Machine-learning estimates, not calculations

Cmcm CaAg(010) on Pm-3m Pd3Sn(100) / estimated r2SCAN+rVV10 / work of separation: 2.7 J/m²
CaAg (001)/sodium (100) interface / estimated r2SCAN+rVV10 / work of separation: 0.79 J/m²
VRh$_{3}$ (110)/Y$_{6}$WO$_{12}$ (10-11) interface / estimated r2SCAN+rVV10 (remark: this method failed a lab check: work of separation) / work of separation: 2.26 J/m²
LaGa$_{2}$ (10-12)/vanadium nitride (100) interface / estimated r2SCAN+rVV10 / work of separation: 1.51 J/m²
sodium iodide (110)/lithium peroxide (10-12) interface / estimated r2SCAN+rVV10 / work of separation: 0.77 J/m²
ZrW$_{2}$ (110)/beryllium telluride (110) interface / estimated r2SCAN+rVV10 (remark: this method failed a lab check: work of separation) / work of separation: 2.58 J/m²
Pm-3m HoTl(100) on Pm-3m LaPd3(100) / estimated r2SCAN+rVV10 / work of separation: 3.64 J/m²
SRO (010)/tungsten disilicide (110) interface / estimated r2SCAN+rVV10 / work of separation: 2.71 J/m²
Cu$_{2}$SnTe$_{3}$ (010)/Pt$_{2}$Ge$_{3}$ (100) interface / estimated r2SCAN+rVV10 / work of separation: 1.51 J/m²
Fm-3m Pt(100) on F-43m AlAs(111)B / estimated r2SCAN+rVV10 (remark: this method failed a lab check: work of separation) / work of separation: 3.36 J/m²
R-3m NaN3(01-12) on F-43m InAs(110) / estimated r2SCAN+rVV10 / work of separation: 0.27 J/m²
gold (111)/CaMg$_{2}$As$_{2}$ (10-11) interface / estimated r2SCAN+rVV10 (remark: this method failed a lab check: work of separation) / work of separation: 1.22 J/m²